# A fitted model's guesses for real and hypothetical materials

At the ML-DFT-r2SCAN level, amorphous aluminum zirconium silicon oxide (Al0.62Zr0.27Si0.11O1.69) (remark: a learned potential made the glass) shows a static dielectric constant of 11.5.
According to ML-DFT-r2SCAN, Bi₂O₃-BaO-P₂O₅ glass (27.6 mol% BaO and 7.8 mol% P₂O₅, balance Bi₂O₃) (remark: a learned potential made the glass) has a static dielectric constant of 20.5.
At the ML-DFT-r2SCAN level, amorphous Se-Lu (37 at.% Lu, balance Se) (remark: a learned potential made the glass) shows a static dielectric constant of 16.4.
At the ML-DFT-r2SCAN level, amorphous silicon lithium oxide (Si0.69Li0.31O1.535) (remark: a learned potential made the glass) shows a static dielectric constant of 5.22.